A fitted model's guesses for materials that may not exist.

Task: estimate the ML-HSE result for Na3AsO3S (R3c).
Answer: estimated energy gap 4.68 eV

Q: What does ML-HSE give for monoclinic P₁₁H₃ (Cm, No. 8)?
A: The estimated energy gap is 2.03 eV.

Task: estimate the ML-HSE06+D3 result for orthorhombic Li₆LaSb₃ (P2₁2₁2₁, No. 19).
Answer: estimated energy gap 0.94 eV

Q: What does ML-GW (G0W0@HSE06) give for AgIn2AsS2 (I-4m2)?
A: The estimated energy gap is 0.94 eV.

Q: What does ML-HSE give for monoclinic Zr₂TiAl₂O₉ (C2/m, No. 12)?
A: The estimated energy gap is 4.36 eV.

Q: What does ML-HSE give for triclinic Sr₉Fe₂CoB₃H₁₂ (P1, No. 1)?
A: The estimated energy gap is 1.30 eV.

Q: What does ML-HSE give for tetragonal SmTaN₂ (I-4m2, No. 119) (remark: 4f levels left out)?
A: The estimated energy gap is 0.00 eV.

Task: estimate the ML-HSE result for triclinic Gd₂Ge₄TeAs₄ClO₄ (P1, No. 1).
Answer: estimated energy gap 0.17 eV

Q: What does ML-HSE give for C13H9ClF5N (Pc)?
A: The estimated energy gap is 4.81 eV.

Task: estimate the ML-HSE result for CaAgZnAs2 (P3m1).
Answer: estimated energy gap 0.00 eV

Q: What does ML-HSE give for BaHf(AsO4)2 (P-3)?
A: The estimated energy gap is 6.12 eV.

Q: What does ML-HSE give for Pt5GeNi (P4/mmm)?
A: The estimated energy gap is 0.00 eV.

Q: What does ML-HSE give for triclinic H₁₀Ge₄O₁₃ (P-1, No. 2)?
A: The estimated energy gap is 5.87 eV.

Task: estimate the ML-HSE result for V4CrNi3Te4S6 (P3m1).
Answer: estimated energy gap 0.00 eV

Task: estimate the ML-HSE result for monoclinic MgRh₂Ge₂ (P2₁/m, No. 11).
Answer: estimated energy gap 0.00 eV

Task: estimate the ML-G0W0 with spin-orbit coupling result for CdNi2O2N2H6I2 (P-1).
Answer: estimated energy gap 3.30 eV

Task: estimate the ML-HSE result for CsCaF3 (Ima2).
Answer: estimated energy gap 8.47 eV

Task: estimate the ML-HSE result for monoclinic ordered HgSe₀.₅S₀.₅ (C2/m, No. 12).
Answer: estimated energy gap 1.16 eV

Q: What does ML-HSE give for monoclinic C₁₃H₈O₃S (C2/c, No. 15)?
A: The estimated energy gap is 3.54 eV.

Q: What does ML-HSE give for tetragonal PrSiSn₃ (P-4, No. 81) (remark: 4f levels left out)?
A: The estimated energy gap is 0.00 eV.

Q: What does ML-HSE give for rhombohedral LaAg₃F₁₂ (R-3c, No. 167)?
A: The estimated energy gap is 3.53 eV.

Task: estimate the ML-HSE result for rhombohedral AgAlO₂ (silver aluminate) (R-3m, No. 166).
Answer: estimated energy gap 2.80 eV

Q: What does ML-DD-RSH-CAM with spin-orbit coupling give for orthorhombic Cd₃TeSe₂ (Imm2, No. 44)?
A: The estimated energy gap is 1.58 eV.

Q: What does ML-HSE give for monoclinic CsAgPS₃ (C2/m, No. 12)?
A: The estimated energy gap is 2.88 eV.

Q: What does ML-HSE give for Ba3HgTe2S3 (P63/m)?
A: The estimated energy gap is 0.83 eV.

Q: What does ML-HSE give for monoclinic BaY₃FeO₈ (Cm, No. 8)?
A: The estimated energy gap is 2.13 eV.

Task: estimate the ML-HSE result for Li11TiP5 (Cm).
Answer: estimated energy gap 1.28 eV

Q: What does ML-HSE give for monoclinic C₈H₁₂ClSO₂ (Cc, No. 9)?
A: The estimated energy gap is 4.37 eV.

Task: estimate the ML-HSE result for monoclinic CsY₃Ta₂W₂O₁₆ (P2/c, No. 13).
Answer: estimated energy gap 4.95 eV

Q: What does ML-HSE give for monoclinic TlCr₃Se₅ (C2/m, No. 12)?
A: The estimated energy gap is 0.95 eV.

Task: estimate the ML-HSE result for Mg3HgTe4 (Pmn21).
Answer: estimated energy gap 2.33 eV

Task: estimate the ML-HSE result for monoclinic Fe₁₈Cl₁₇N₃S₂ (P2₁, No. 4).
Answer: estimated energy gap 2.07 eV